Predictions of a model fitted to DFT for real and hypothetical materials (not first-principles results):

According to ML-r2SCAN+rVV10, RaBeGeS4 (Ama2, No. 40) (remark: without LO-TO splitting) has a maximum zone-center phonon frequency (no LO-TO splitting) of 538 cm⁻¹.
According to ML-r2SCAN+rVV10, K16Al7Ga8CoTe32 (I-42m, No. 121) (remark: without LO-TO splitting) has a maximum zone-center phonon frequency (no LO-TO splitting) of 338 cm⁻¹.